Estimates, from a fitted model

# ML-estimated highest optical phonon frequency [THz]; ML-estimated Debye temperature [K]; ML-estimated enthalpy of formation ΔH_f [eV atom⁻¹]; ML-estimated volume per atom [Å³]; ML-estimated thermal conductivity [W/(cm K)]
Ba2AsN3: 27, 290, -0.73, 18.42, 0.0314
KAlTe2: 10, 170, -0.96, 32.5, 0.0121
Mn2Al2In: 10, 370, -0.18, 16.10, 0.099
Sr3SnBr2F8: 17, 270, -3.38, 17.65, 0.0090
DyV2P3O14: 38, 460, -2.67, 12.75, 0.0250
OK4CSeMo: 35, 190, -0.87, 27.4, 0.0130
GdAu3S3: 9.8, 160, -0.82, 21.5, 0.0090
Ba2WS5: 14, 220, -1.54, 25.7, 0.0108
IrC: 22, 360, 0.21, 10.64, 0.53
Eu2FeH6: 47, 360, -0.59, 11.12, 0.0445
Ca2.98Tb1.02Bi3: 5.9, 190, -1.03, 31.6, 0.0128
MnCo2S4: 12, 380, -0.64, 15.87, 0.0428
BaCe(GeO3)3: 27, 380, -2.56, 14.95, 0.0225
Hf0.3Zr0.7CeO4: 20, 470, -3.78, 12.65, 0.0482
Ba2AlFeAsO3: 18, 330, -2.42, 17.18, 0.0270
Ba0.05Eu0.95: 3.2, 120, -0.08, 47.6, 0.0115
TbGaO3: 20, 510, -3.12, 11.34, 0.057
Mn0.4Co0.6PS3: 18, 250, -0.55, 19.91, 0.0394
tetragonal SrCuC2 (#123): 52, 330, -0.02, 18.80, 0.065
Eu3LuMoSe9: 8.0, 190, -1.49, 25.1, 0.0096
K2Sm3O8: 22, 330, -2.67, 15.63, 0.0181
Lu2Pb2O7 (Fd-3m): 21, 360, -2.30, 13.22, 0.0142
ZrCO3: 41, 490, -2.60, 11.94, 0.068
ZnSb2Ge: 7.1, 260, -0.08, 28.1, 0.074